Bear in mind that Al2SnO has an ML-estimated tensile modulus of 90 GPa.